Estimated by a model fitted to DFT

When TmAu(110) on GdScO3(001) is calculated with ML-predicted r2SCAN+rVV10 (remark: this method failed a lab check: work of separation), the work of separation is 1.8 J/m². When Ti8C5(0001) on CoSn2(110) is calculated with ML-predicted r2SCAN+rVV10, the work of separation is 3.5 J/m². When rhombohedral LaAlO3(01-12) on BaSe3(001) is calculated with ML-predicted r2SCAN+rVV10, the work of separation is 0.9 J/m². We ran ML-predicted r2SCAN+rVV10 on I41/amd LuVO4(110) on 4H SiC(10-10) and found that its work of separation is 2.1 J/m². When In(101) on orthorhombic perovskite BaTiO3(100) is calculated with ML-predicted r2SCAN+rVV10 (remark: this method failed a lab check: work of separation), the work of separation is 0.7 J/m². We ran ML-predicted r2SCAN+rVV10 on Zr(10-11) on Ni3C(11-23) and found that its work of separation is 5 J/m². We ran ML-predicted r2SCAN+rVV10 on CsAu(110) on ScTaO4(110) and found that its work of separation is 0.6 J/m². When Sr2TiO4(001) on Cu2S(100) is calculated with ML-predicted r2SCAN+rVV10, the work of separation is 0.6 J/m².